Crystal; Space group; Case; Method; Remark; Transition level ε(0/-1) measured from the VBM [eV]
GeO₅Pb₃; P2₁, No. 4; gallium-on-germanium substitution; ML-HSE06 hybrid DFT; further charges may be stable; 0.41
Zr3Ta3Bi3OsO20; P1; Zr vacancy; ML-r2SCAN with HSE06 band edges; further charges may be stable; 0.56